non-crystalline Al<sub>25.8</sub>Hf<sub>13.3</sub>O<sub>51.7</sub>N<sub>9.1</sub>; ML-r2SCAN with HSE06's shift (remark: a learned potential made the glass; this method failed a lab check); estimated Tauc gap 4.67 eV